Estimates, from a fitted model

Table. ML-estimated static dielectric constant.
Ti0.25Zr0.2125La0.0375Hf0.25Sn0.25O2 (Pbcn) 28.6
Ca2LaNbO6 30.5
KSCAs 8.0
CaLi2P4O12 6.6
CaC2B2O8 6.0
SbN (antimony nitride) 28.0
Fe1.7Al0.3O3 18.2
Zn3Lu2O7 (P6_3/mmc) 11.4
TeCoWO6 (P2_12_12) 14.0
MnPb2S2O6 21.9
GaSb0.6As0.4 15.0
Ca2Cu2Eu2O11Ti2 31.3
Hf3MnO8 (Pbcn) 21.3
BHInKO9V2 8.9
ScCeSe3 22.2
CuFeSeO 15.8
BaDy2PdS0.1O4.9 21.4
MoBiAgSO8 21.0
LuVMoO6 (Pnma) 18.1
SrNa2As4Se12 12.2
Ge50C2 16.3
Ni3Fe2Ta6Ba9O30 25.4
Fe2BHO4 (P21) 9.6
La2Cl5 9.3